Estimates, from a fitted model

ML-estimated Debye temperature [K]
As2 Li1, 287
Hf2 Pb1 Yb1, 175
Mo5P0.8B2.2, 496
In0.82Pb0.18 (I4/mmm), 101
EuSi2Pd1.8Pt0.2, 268
Cu2 Ge1 Zr1 (Fm-3m, cubic), 333
platinum trifluoride, 204
Na0.25C16.75H12S, 272
Pr0.98Sb0.81S0.968Te0.242, 254
Na4TiIn4O10, 438
Bi3 Dy1 Fe4 O12, 369
Mo1 Pt1 Ru1 Si1, 312
O1 Re2 Si1 Y1, 319
Nb4 Ni3 Te16, 180
Ca0.84Sr0.16Pd3P, 238
Nb3 S1, 369
Al1 Sb2 Ti3, 359
SrAl9Fe2, 449
RuTeS, 404
O1 Se2 Ti4, 371
Ce0.04Gd0.96Tl3, 139
Ba0.92Ni4Sn6.9Sb5.1, 264
VNi2In, 259
Bi1 Si1 Y1, 260
Cs1 Nb2 Se3, 219
As2 Cu3 O2 Sr2, 262
TeRu, 277
Zr5Si2.39Ru0.61, 354
CuV2Te3.8Se0.2 (P-3m1, trigonal), 194
V0.03K2.97BAs2, 179
Y3Se3O2, 278
Ba2CuTe0.2W0.8O6, 342